Surrogate-model predictions

ML-estimated HSE06 gives interstitial Be complexed with Si-site vanadium in 4H-SiC (remark: shallow levels aren't counted) a charge-state transition level (3+/2+) referenced to the VBM of 0.07 eV.
surrogate HSE06 predicts that the Nb_Ti-Mn_i complex in anatase TiO2 (space group I41/amd) (remark: shallow levels aren't counted) has a transition level above valence band (+8/+6) of 1.06 eV.
ML-HSE06 gives the C-on-O substitution directly beside H at an interstitial site in θ-Al2O3 (remark: shallow levels aren't counted) a thermodynamic -1/-3 level above the valence band of 6.22 eV.
ML-HSE06 predicts that N substituting for B beside Li in place of one B atom in bulk hexagonal BN (remark: shallow levels aren't counted) has a ε(+1/0) above the valence band maximum of 1.07 eV.
surrogate HSE06 predicts that F on O's site next to interstitial Mn in monoclinic HfO2 (space group P21/c) (remark: shallow levels aren't counted) has a location of ε(+1/0) above the valence band edge of 4.05 eV.
ML-HSE06 predicts that Y on Zr's site next to interstitial K in baddeleyite (ZrO2) (remark: shallow levels aren't counted) has a position of the +1/0 level above the VBM of 0.35 eV.
ML-predicted HSE06 gives the first-neighbour pair formed by As on the N sublattice and an extra O atom between lattice sites in β-Si3N4 (remark: shallow levels aren't counted) a +2/+1 level relative to the VBM of 0.81 eV.
ML-predicted HSE06 gives the nearest-neighbour pair of a single N interstitial and one O atom in an interstitial position in wurtzite GaN (space group P63mc) (remark: shallow levels aren't counted) a transition level above valence band (+3/+2) of 0.29 eV.
ML-HSE06 gives carbon at a sulfur site paired with iodine in place of one sulfur atom in bulk 2H-MoS2 (remark: shallow levels aren't counted) a +1/0 charge-state transition energy above the VBM of 0.23 eV.
ML-HSE06 predicts that an empty Sn lattice site next to C at a site normally held by O in rutile SnO2 (remark: shallow levels aren't counted) has a +3/+2 ionization level above the VBM of 1.38 eV.
ML-HSE06 predicts that the 1NN complex of an extra O atom between lattice sites with Cd occupying one Si site in α-quartz SiO2 (remark: shallow levels aren't counted) has a transition level above valence band (-2/-4) of 5.58 eV.
estimated HSE06 gives a Mn interstitial defect neighboring a vanadium interstitial defect in zinc oxide (remark: shallow levels aren't counted) a (3+/2+) thermodynamic transition level above the valence band edge of 1.18 eV.